Ca3La9Ta4 [Pm, #6] | ML-r2SCAN meta-GGA | bulk modulus B: 32 GPa
Ta16Ti2Mo9Pd9 [C2221] | ML-r2SCAN meta-GGA | bulk modulus B: 226 GPa